# Values estimated by a neural network for possibly hypothetical materials (not simulated directly)

| crystal | method | remark | EWF [eV] |
|---|---|---|---|
| HfSiO4 covered by Cr3Pt | ML-r2SCAN | a learned potential made the glass; this method failed a lab check | 4.46 |